Estimated by a model fitted to DFT

Within ML-estimated r²SCAN+rVV10, PtCoO2(0001) covered by CuAu3(111) is found to have an ideal work of separation of 4.28 J/m².
Ge(110) covered by CeO2(110) was studied in ML-estimated r²SCAN+rVV10, where its ideal work of separation equals 1.6 J/m².
Ag2SiO3(001) covered by SrTe(100) was studied in ML-estimated r²SCAN+rVV10, where its ideal work of separation equals 1.15 J/m².
Au(111) in contact with rutile-type SiO2(100) was studied in ML-estimated r²SCAN+rVV10 (remark: this method failed a lab check: a work of adhesion's change between two substrates), where its ideal work of separation equals 0.39 J/m².
Within ML-estimated r²SCAN+rVV10, Cu2WS4(001) covered by t-HfO2(001) is found to have an ideal work of separation of 0.26 J/m².
TiPtGe(100) covered by FeAl3Si2(001) was studied in ML-estimated r²SCAN+rVV10 (remark: this method failed a lab check: work of separation), where its ideal work of separation equals 3.37 J/m².
Within ML-estimated r²SCAN+rVV10, Si2N2O(100) covered by MoN(11-20) (remark: this method failed a lab check: work of separation) is found to have an ideal work of separation of 3.18 J/m².
NbFeSb(110) covered by HfS3(001) was studied in ML-estimated r²SCAN+rVV10, where its ideal work of separation equals 1.37 J/m².
hexagonal YSi2(10-11) covered by Pd3B(001) was studied in ML-estimated r²SCAN+rVV10, where its ideal work of separation equals 2.84 J/m².
TiN(001) in contact with ZnF2(110) was studied in ML-estimated r²SCAN+rVV10 (remark: this method failed a lab check: a work of adhesion's change between two substrates), where its ideal work of separation equals 1.05 J/m².
TlF(001) covered by NbSe2(0001) was studied in ML-estimated r²SCAN+rVV10 (remark: this method failed a lab check: work of separation), where its ideal work of separation equals 0.37 J/m².
Within ML-estimated r²SCAN+rVV10, Fd-3m LuIr2(111) on P63/mmc V2AlC(0001) is found to have an ideal work of separation of 5.38 J/m².
Within ML-estimated r²SCAN+rVV10, Ag2GeS3(100) covered by PtCoO2(11-20) (remark: this method failed a lab check: work of separation) is found to have an ideal work of separation of 1.08 J/m².
TiIr3(100) covered by Cu(100) was studied in ML-estimated r²SCAN+rVV10, where its ideal work of separation equals 4.02 J/m².
F-43m BAs(110) on Pnma SnSe(100) was studied in ML-estimated r²SCAN+rVV10, where its ideal work of separation equals 0.4 J/m².
LiF(100) covered by SnSe2(0001) was studied in ML-estimated r²SCAN+rVV10, where its ideal work of separation equals 0.23 J/m².
Within ML-estimated r²SCAN+rVV10, VTc(100) covered by CaAg(010) is found to have an ideal work of separation of 2.56 J/m².
I4/mmm Ba2ZrS4(001) on P2/c InNbO4(110) was studied in ML-estimated r²SCAN+rVV10, where its ideal work of separation equals 1.07 J/m².
Within ML-estimated r²SCAN+rVV10, Rh2P(110) covered by In(110) is found to have an ideal work of separation of 2.54 J/m².
Within ML-estimated r²SCAN+rVV10, Fm-3m CsH(110) on Fm-3m SrCl2(110) is found to have an ideal work of separation of 0.45 J/m².
body-centered cubic W(111) covered by Pt2Si(101) was studied in ML-estimated r²SCAN+rVV10, where its ideal work of separation equals 3.94 J/m².
Te4O9(0001) covered by NbSe2(0001) was studied in ML-estimated r²SCAN+rVV10 (remark: this method failed a lab check: work of separation), where its ideal work of separation equals 0.29 J/m².
Within ML-estimated r²SCAN+rVV10, YZn(100) covered by Be(10-10) is found to have an ideal work of separation of 3.18 J/m².
Na2Te(110) covered by LaMg3(100) was studied in ML-estimated r²SCAN+rVV10 (remark: this method failed a lab check: work of separation), where its ideal work of separation equals 0.71 J/m².